Machine-learning estimates, not calculations

I4/mmm Gd2BiO2(001) on P4/nmm SmSF(001) by ML-predicted r2SCAN+rVV10 (remark: this method failed a lab check: work of separation) => work of separation (WoS) 2.37 J m-2
Pa-3 PdAs2(111) on P4/mmm TiAl(101) by ML-predicted r2SCAN+rVV10 => work of separation (WoS) 2.86 J m-2
MoO$_{2}$(010) [P2$_{1}$/c] on an AlInN$_{2}$(010) [Pmc2$_{1}$] [wurtzite (10-10)] substrate by ML-predicted r2SCAN+rVV10 (remark: this method failed a lab check: work of separation) => work of separation (WoS) 1.3 J m-2
Al(100) [Fm$\bar{3}$m] on a LuRh$_{2}$(110) [Fd$\bar{3}$m] substrate by ML-predicted r2SCAN+rVV10 => work of separation (WoS) 4.23 J m-2
CrB$_{4}$(100) [Pnnm] on a Pd$_{7}$Se$_{2}$(001) [P2$_{1}$/c] substrate by ML-predicted r2SCAN+rVV10 => work of separation (WoS) 4.06 J m-2
LiOH(001) [P4/nmm] on a Pb$_{2}$OClF(010) [Cmme] substrate by ML-predicted r2SCAN+rVV10 => work of separation (WoS) 0.16 J m-2
NiAl(110) on GaN(10−10) (wurtzite structure) by ML-predicted r2SCAN+rVV10 (remark: this method failed its lab check) => interfacial cleavage energy 1.88 J m-2
Pm-3m MgPd(110) on F-43m ZnTe(110) by ML-predicted r2SCAN+rVV10 (remark: this method failed a lab check: work of separation) => work of separation (WoS) 1.07 J m-2
Ti$_{3}$Al(20$\bar{2}$1) [P6$_{3}$/mmc] on a Pd$_{4}$S(100) [P$\bar{4}$2$_{1}$c] substrate by ML-predicted r2SCAN+rVV10 => work of separation (WoS) 5.04 J m-2
CoSn$_{2}$(110) [I4/mcm] on a WSi$_{2}$(001) [I4/mmm] substrate by ML-predicted r2SCAN+rVV10 => work of separation (WoS) 2.25 J m-2
Fm-3m Co(110) on P212121 GeF2(101) by ML-predicted r2SCAN+rVV10 (remark: this method failed a lab check: work of separation) => work of separation (WoS) 1.51 J m-2
Pnma Ca3AsN(110) on Fd-3m Si(111) by ML-predicted r2SCAN+rVV10 => work of separation (WoS) 1.69 J m-2
PbTiO$_{3}$(100) [Pm$\bar{3}$m] on a BaI$_{2}$(100) [Pnma] substrate by ML-predicted r2SCAN+rVV10 => work of separation (WoS) 0.36 J m-2
ScB$_{2}$(0001) [P6/mmm] on an Ir(111) [Fm$\bar{3}$m] substrate by ML-predicted r2SCAN+rVV10 => work of separation (WoS) 5.42 J m-2
CaAg(001) [Cmcm] on a LaOCl(001) [P4/nmm] substrate by ML-predicted r2SCAN+rVV10 (remark: this method failed a lab check: work of separation) => work of separation (WoS) 0.45 J m-2
Hf(0001) [P6$_{3}$/mmc] on a MnF$_{2}$(101) [P4$_{2}$/mnm] substrate by ML-predicted r2SCAN+rVV10 (remark: this method failed a lab check: work of separation) => work of separation (WoS) 2.9 J m-2